Throughout this document, values are a machine-learned model's estimates of what the named functional would produce, not calculations or measurements. Some random noise has been added.

Within the ML-HSE06 approximation, the capture energy (drop in energy on adding one neutral interstitial to the neutral cluster) for the Zr interstitial bound to the vacancy-centred Be3V cluster in diamond-cubic Ge (Fd-3m, cubic) takes the value about 2.49 eV.
For the Cd(0001)/TiO2-terminated cubic perovskite-type BaTiO₃(001) junction incorporating C at a dose of 4.2e14 cm^-2 (remark: not checked against measurements), we find the ML-r2SCAN relaxed work of separation (impurity left on the energetically preferred surface) to be 0.63 J/m².
For Ag(111) in contact with anti-rutile-type Ti₂N(101) across an interface containing 1/3 ML of O (remark: not checked against measurements), we find the ML-r2SCAN work of separation to be 1.15 J/m².
For Sb(0001) bonded to CuAl2-type W₂B(101) with 3.0 atoms of O per square nanometre in between (remark: this method has passed no lab check, and failed one on pairs that react), the relaxed work of separation expected from ML-r²SCAN+rVV10 is 1.4 J/m².
The ML-r2SCAN functional places the dopant segregation energy for C substituting for Si at the interface of Si(111) with an overlayer of Sn (remark: an idealized interface) at about -0.3 eV.
Applied to Mn at the Sn position neighboring P at the O position (Mn_{Sn}–P_{O}) in rutile O₂Sn, ML-HSE06 gives the binding energy (positive if they attract) (between neutral defects) as 1.8 eV.
Checked the ML-HSE06 binding energy (positive if they attract) (between neutral defects) for the Wᵢ-Ta_Ge complex in diamond-cubic Ge (Fd3̄m) and got 1.4 eV.
Question: For C at an interstitial site in the interfacial region of Rh/SiGe(100) (remark: an idealized interface), what is the minimum segregation energy (interface minus semiconductor interior, at the most favourable site) in ML-r2SCAN? Answer: -1.8 eV.
The impurity-modified work of separation obtained with ML-r²SCAN+rVV10 for the Ni(111)-on-Hf-terminated orthorhombic perovskite-type SrHfO₃(010) interface carrying H at an areal density of 12.0 nm^-2 (remark: this method failed a lab check: a work of adhesion's change between two substrates) is 0.68 J/m².
This section concerns diamond cubic Si (Fd-3m) containing a single Zn interstitial attached to the Ga4V complex (remark: all defects neutral), whose stepwise interstitial binding energy in ML-HSE06 is 2.58 eV.
The ML-r2SCAN number for the solute segregation energy (energy with the dopant at its preferred interface site less that with it in the semiconductor) of Au at an interstitial site at the interface that Ge(111) forms with Au (remark: an idealized interface) is -1.4 eV.
Modelling an interstitial Sc atom where Ta meets Ge(100) (remark: an idealized interface) with ML-r2SCAN, one finds that the best-site segregation energy (interface minus semiconductor interior) is -2.12 eV.
Method: ML-HSE06; property: complex binding energy (positive means attraction) for neutral defects; structure: a Cl interstitial defect adjacent to a Cl substitutional on C (Clᵢ–Cl(C)) in 4H-SiC; value: about 2.4 eV.
Checked the ML-r2SCAN bulk-to-interface transfer energy (dopant energy at the best interface site minus that in the semiconductor) for the C interstitial at the interface that SiGe(100) forms with VSi₂ (remark: an idealized interface) and got about -2.30 eV.
